Surrogate-model predictions for known or invented materials

[an ML model of a dielectric-dependent hybrid with spin–orbit coupling] junction between CaZrxGe1−xO3 (x = 0.5) and BaxSr1−xTiO3 (x = 0.5), pseudomorphic on SrTiO3(001) (remark: this method failed a lab check): hole barrier from the first layer into the second = -0.9 eV
[an ML model of a dielectric-dependent hybrid with spin–orbit coupling] junction between PbZrxSn1−xO3 (x = 0.75) and SrTiO3, pseudomorphic on KNbO3(001) (remark: this method failed a lab check): hole barrier from the first layer into the second = 0.4 eV